Estimated by a model fitted to DFT

compound; case; method; result
Hf0.5Zr0.5O2 in hafnia's polar orthorhombic form, with Hf and Zr in alternate (001) planes; interstitial F and the Al_Zr substitutional defect side by side; ML-estimated HSE06; neutral binding energy 1.46 eV
SiC; Hf_Si bound to a nearest-neighbour Si vacancy carrying total charge 0, 4H; surrogate HSE06; kinetic barrier to long-range diffusion 5.61 eV